Surrogate-model predictions

Within estimated HSE06 hybrid DFT, a vacancy on the O sublattice paired with a Cr interstitial defect (V_O–Cr_i) in monoclinic HfO2 (remark: shallow levels aren't counted) is found to have a transition level above valence band (+4/+3) of 2.21 eV.
Within surrogate HSE06 hybrid DFT, a substitutional Ag impurity at the Al site paired with a N self-interstitial (Ag_Al–N_i) in AlN (remark: shallow levels aren't counted) is found to have a transition level above valence band (-1/-2) of 3.5 eV.
Within ML-estimated HSE06 hybrid DFT, a substitutional N impurity at the O site paired with a substitutional Ni impurity at the Zr site (N_O–Ni_Zr) in baddeleyite (ZrO2) (remark: shallow levels aren't counted) is found to have a transition level above valence band (-1/-3) of 2.65 eV.